Neural-network predictions (not simulated directly)

[ML-DFT-r2SCAN] GaMoO3 (space group P63/mmc), (11-22) surface plane: ionisation energy = 4.76 eV
[ML-DFT-r2SCAN] TlCuThSe3 (space group Cmcm), temperature: 300 K: isotopically pure κph = 0.84 W/mK
[ML-r2SCAN+rVV10] NaCl(110) grown on Mo3Te4(10-11) (remark: this method failed a lab check): work of separation per unit area = 0.36 J/m²
[ML-r2SCAN+rVV10 with HSE06 band edges] ThN(111) on top of Gd2O3(110) (remark: this method failed a lab check; 4f levels left out): n-SBH = 0.96 eV
[ML-r2SCAN+rVV10] (HXe)(BO) (space group R3m): G-modulus = 16.3 GPa
[ML-DFT-r2SCAN] SmMn2V4Si5Ge (space group I-42m): intraband plasma frequency = 1.62 eV
[ML-r2SCAN with HSE06 band edges] Ni4B3 deposited on c-BN(110) (remark: this method failed a lab check): n-SBH = 2.80 eV
[ML-DFT-HSE06] Cu3P4S3I3 (space group Pnma): estimated band gap Eg = 2.54 eV